AgGa$_{0.11}$In$_{0.89}$Se$_2$ (I$\bar{4}$2d) shows an ML-estimated unit-cell parameter c of around 12.79 Angstrom.
At room temperature the ML-estimated lattice constant c of RbCs2NiF6 (R-3m) is approximately 14.0 angstroms.
The ML-estimated c-axis lattice constant of Hf0.99Nb0.01B2 [P6/mmm] (room temperature) is 3.07 Å.